Crystal  Symmetry  System  Functional  Remark  Result
monolayer MoSi2N4 on Ir(110)  -  -  ML-r²SCAN+rVV10  -  work per unit area to rigidly separate the interface 0.77 J/m2
IrLaO₃(001) slab  Pnma, orthorhombic  from the bulk band edges  ML-r²SCAN  -  VBM depth below vacuum 4.37 eV
film of Sn(100) on Si-terminated La₂SiO₅(010)  -  -  ML-r²SCAN+rVV10 with HSE06 band edges  -  barrier height ΦBn 2.24 eV
film of Nb(110) on Ta₃N₅(110)  -  -  ML-r²SCAN+rVV10 with HSE06 band edges  -  barrier height ΦBn 0.29 eV
Ag₃Rb₃P₂  R3̄m, rhombohedral  -  ML-r²SCAN+rVV10  without LO-TO splitting  highest phonon wavenumber at q = 0 (without LO–TO splitting) 318 cm⁻¹
Ir₄Sr₂BaS₁₄  Pc, monoclinic  -  ML-G0W0 with spin-orbit coupling  -  predicted energy band gap 1.76 eV
ZrPtSr₂O₆(110) slab  Fm3̄m, cubic  -  an ML model of the study of adsorption in HSE06 (starting from r²SCAN's structures)  -  H adsorption energy (HSE06) -1.51 eV
film of Ta(110) on CeO₂(110)  -  -  ML-r²SCAN+rVV10 with HSE06 band edges  -  barrier height ΦBn 0.51 eV